Rough figures, taken from calculations and perturbed at random.

What does approximate DFT-r2SCAN give for the upper bound on the migration barrier (in all three dimensions) of K migration by the interstitial mechanism in GaN (P63mc, wurtzite, charge +1)? 1.53 eV.
Here the upper bound on the migration barrier (in all three dimensions) for interstitial Ge diffusion in rhombohedral LaAlO3 (+4 charge state) is given by approximate DFT-r2SCAN as about 1.6 eV.
For interstitial Be diffusion in wurtzite GaN (+2 charge state), the upper bound on the migration barrier (in all three dimensions) expected from approximate DFT-r2SCAN is about 1.3 eV.
Estimated upper bound on the migration barrier (within the (2 0 -1) plane) for interstitial Be diffusion in β-Ga2O3 (+2 charge state) (approximate DFT-r2SCAN): 1.12 eV.
At the approximate DFT-r2SCAN level, the upper bound on the migration barrier (in all three dimensions) for interstitial As diffusion in ordered ferroelectric Hf0.5Zr0.5O2 (+5 charge state) is about 3.87 eV.
When interstitial F diffusion in β-Ga2O3 (-1 charge state) is treated with approximate DFT-r2SCAN, the upper bound on the migration barrier (within the (0 0 1) plane) is 1.44 eV.
In the case of interstitial Ga diffusion in ordered ferroelectric Hf0.5Zr0.5O2 (+1 charge state), the upper bound on the migration barrier (within the (0 1 0) plane) from approximate DFT-r2SCAN is 1.6 eV.
If you need the upper bound on the migration barrier (in all three dimensions) for interstitial Si diffusion in β-Ga2O3 (+4 charge state) (remark: In r2SCAN a form with the displaced host atom further from the guest, or the host further rearranged, lies up to 0.2 eV below the lowest compact form), approximate DFT-r2SCAN gives 2.96 eV.
Question: For interstitial In diffusion in hexagonal La2O3 (+1 charge state), what is the upper bound on the migration barrier (in all three dimensions) in approximate DFT-r2SCAN? Answer: 2.30 eV.
For S migration by the interstitial mechanism in MgO (Fm-3m, rock-salt, charge +2), the approximate DFT-r2SCAN upper bound on the migration barrier (in all three dimensions) is about 0.4 eV.
If approximate DFT-r2SCAN is used for V_Ti-mediated Ga_Ti diffusion in hcp Ti, the resulting upper bound on the migration barrier (in all three dimensions) is about 1.1 eV.
We report the approximate DFT-r2SCAN upper bound on the migration barrier (within the (1 0 0) plane) for V_Hf-mediated Sn_Hf diffusion in monoclinic HfO2 (-4 charge state) as 2.90 eV.
The approximate DFT-r2SCAN number for the upper bound on the migration barrier (in all three dimensions) of interstitial Be diffusion in polar orthorhombic HfO2 (+2 charge state) is about 2.94 eV.
For V_Hf-mediated Zr_Hf diffusion in polar orthorhombic HfO2 (-4 charge state) (remark: The r2SCAN search in 96 sites also met a path whose top is at only about 2.3 eV), we find the approximate DFT-r2SCAN upper bound on the migration barrier (in all three dimensions) to be 4.08 eV.
Applied to interstitial Zr diffusion in hexagonal La2O3 (+4 charge state), approximate DFT-r2SCAN gives the upper bound on the migration barrier (in all three dimensions) as 1.97 eV.
